Estimates from a network trained on simulations for real and hypothetical materials

When S on O's site in SrBi6O4(PO4)4 (P-1) (in the growth that favours it most) is calculated with ML-r²SCAN with HSE06 band edges (remark: further charges may be stable), the formation energy with the Fermi level at midgap is 1.76 eV.

We ran ML-r2SCAN on HfLa2N (P63/mmc) and found that its estimated band gap is 0.00 eV.

We ran ML-r2SCAN on a Eu/GaN (0001) Schottky contact and found that its interfacial energy γ is 0.13 J m-2.

We ran ML-HSE06 on Sr3LuRhO6 (R-3c) and found that its high-frequency dielectric constant is 4.11.

We ran ML-r²SCAN+rVV10 with HSE06 band edges on tetragonal Ga2AsP (001) [zincblende (100)] with a cubic Lu2Ti2O7 (100) overlayer and found that its valence band offset (Lu2Ti2O7 relative to Ga2AsP) is -3.18 eV.

When Tl2Pb2USe6 (C2/m) is calculated with ML-HSE06, the estimated band gap is 1.76 eV.

We ran ML-r2SCAN on scandium pyrogermanate (P2_1/m) and found that its isotropic average of the lattice thermal conductivity tensor at 300 K without isotopic disorder (phonon Boltzmann equation, r2SCAN meta-GGA) is 5.9 W/(m K).

We ran ML-HSE06+SOC on the Ge/Si0.28125Ge0.71875 heterojunction on a (001) Si substrate (remark: this method failed a lab check) and found that its valence band offset (Ge relative to Si0.28125Ge0.71875) is 0.31 eV.

We ran ML-r2SCAN on an AuIn2/InP (110) Schottky contact and found that its interfacial energy γ is 0.74 J m-2.

We ran ML-r²SCAN+rVV10 on the (10-11) surface plane of Y3Ag3ZrSe8 (R-3m) and found that its surface energy γ is 0.59 J m-2.

We ran ML-r²SCAN+rVV10 on Tl2Ga2Cu7AuS8 (I-4) and found that its me* is 0.36 m₀.

When the PbSnO3/BaTiO3 heterojunction on a (001) K0.5Ag0.5Ta0.25Sb0.75O3 substrate is calculated with an ML model of a dielectric-dependent hybrid+SOC (remark: this method failed a lab check), the conduction band offset (BaTiO3 relative to PbSnO3) is -0.23 eV.